Machine-learning estimates, not calculations

{"formula": "YSe(100) [Fm-3m] on ZrB2(0001) [P6/mmm]", "xc": "ML-r2SCAN+rVV10", "work of separation [J/m²]": 3.22}